Machine-learning estimates, not calculations

Calculations on Ti on Zn's site next to interstitial vanadium (V, which isn't a vacancy) in zinc-blende ZnS in F-43m with estimated hybrid DFT (HSE06) yield an Eb (energy cost of separating the pair) for p-type limit, EF = Ev of -1.43 eV. Calculations on Ta on In's site next to interstitial F in bixbyite In2O3 in Ia-3 with ML-estimated hybrid DFT (HSE06) yield an Eb (energy cost of separating the pair) for neutral pair from neutral constituents of 2.61 eV.